Surrogate-model predictions (not calculations):

Ti29.3Pb3.5Bi2.1O65.2 glass | ML-r2SCAN+rVV10 (remark: a learned potential made the glass) | density 4.89 g/cm³
amorphous Sb55As20Te25 | ML-r2SCAN+rVV10 (remark: a learned potential made the glass) | density 5.96 g/cm³
amorphous Ta66Pb29Co5 oxide | ML-r2SCAN+rVV10 (remark: a learned potential made the glass) | density 7.83 g/cm³
amorphous Pb oxide | ML-r2SCAN+rVV10 (remark: a learned potential made the glass) | density 8.03 g/cm³
GeSbTeSe glass (atomic ratio Ge:Sb:Te:Se = 8:29:7:56) | ML-r2SCAN+rVV10 (remark: a learned potential made the glass) | density 5.02 g/cm³
AgSiSbTe glass (atomic ratio Ag:Si:Sb:Te = 15:9:51:25) | ML-r2SCAN+rVV10 (remark: a learned potential made the glass) | density 6.23 g/cm³
ZrIrTa glass (atomic ratio Zr:Ir:Ta = 74:14:12) | ML-r²SCAN (remark: a learned potential made the glass) | density 9.06 g/cm³
Zn26.1Hf16O58 glass | ML-r2SCAN+rVV10 (remark: a learned potential made the glass) | density 7.41 g/cm³
GeAsSe glass (atomic ratio Ge:As:Se = 26:31:43) | ML-r2SCAN+rVV10 (remark: a learned potential made the glass) | density 4.53 g/cm³
Si18.8Ba11.2B8.5O61.5 glass | ML-r2SCAN+rVV10 (remark: a learned potential made the glass) | density 3.45 g/cm³
SnAsSeS glass (atomic ratio Sn:As:Se:S = 15:26:30:29) | ML-r2SCAN+rVV10 (remark: a learned potential made the glass) | density 4.20 g/cm³
Y19.4Zr17.2O63.4 glass | ML-r2SCAN+rVV10 (remark: a learned potential made the glass) | density 5.32 g/cm³
amorphous Zr68Si24Ca8 oxide | ML-r2SCAN+rVV10 (remark: a learned potential made the glass) | density 4.54 g/cm³
Hf12.8Al10.8Nb8.1Si2O66.2 glass | ML-r2SCAN+rVV10 (remark: a learned potential made the glass) | density 6.04 g/cm³
Hf25.7Si5.1La3O66.2 glass | ML-r2SCAN+rVV10 (remark: a learned potential made the glass) | density 8.10 g/cm³
Hf–Si–O–N glass (30.1 at.% Hf, 4.5 at.% Si, 57.5 at.% O and 7.8 at.% N) | ML-r2SCAN+rVV10 (remark: a learned potential made the glass) | density 8.77 g/cm³
amorphous Sb38S22Se25Te15 | ML-r2SCAN+rVV10 (remark: a learned potential made the glass) | density 5.01 g/cm³
NiMoB glass (atomic ratio Ni:Mo:B = 65:13:22) | ML-r²SCAN (remark: a learned potential made the glass) | density 8.66 g/cm³
amorphous Si81B12Fe7 oxide | ML-r2SCAN+rVV10 (remark: a learned potential made the glass) | density 2.28 g/cm³
SbTeSe glass (atomic ratio Sb:Te:Se = 28:38:34) | ML-r2SCAN+rVV10 (remark: a learned potential made the glass) | density 5.53 g/cm³
Ge25.3Zr8O66.7 glass | ML-r2SCAN+rVV10 (remark: a learned potential made the glass) | density 4.15 g/cm³
HfTeSe glass (atomic ratio Hf:Te:Se = 40:24:36) | ML-r2SCAN+rVV10 (remark: a learned potential made the glass) | density 8.70 g/cm³
amorphous Ge64Al25Zn11 oxide | ML-r2SCAN+rVV10 (remark: a learned potential made the glass) | density 3.99 g/cm³
Si22.3Mg12.6P2.2O62.8 glass | ML-r2SCAN+rVV10 (remark: a learned potential made the glass) | density 2.56 g/cm³
InTeSe glass (atomic ratio In:Te:Se = 23:66:11) | ML-r2SCAN+rVV10 (remark: a learned potential made the glass) | density 5.71 g/cm³
amorphous Hf52Si29Zr19 oxide | ML-r2SCAN+rVV10 (remark: a learned potential made the glass) | density 6.57 g/cm³
amorphous Ti67Ta27Zn6 | ML-r²SCAN (remark: a learned potential made the glass) | density 8.08 g/cm³
Si22.9Sr7.8Al6.3O63 glass | ML-r2SCAN+rVV10 (remark: a learned potential made the glass) | density 2.89 g/cm³
Ta26.57Sc1.75Hf0.88O70.8 glass | ML-r2SCAN+rVV10 (remark: a learned potential made the glass) | density 7.44 g/cm³
amorphous Si53Bi38Cu9 oxide | ML-r2SCAN+rVV10 (remark: a learned potential made the glass) | density 5.28 g/cm³
Ga8.7Hf8.7Zr8.4Ta7.7O66.5 glass | ML-r2SCAN+rVV10 (remark: a learned potential made the glass) | density 7.10 g/cm³
Sn19.6Mg7.6Si6.5Ga2.5O63.7 glass | ML-r2SCAN+rVV10 (remark: a learned potential made the glass) | density 5.21 g/cm³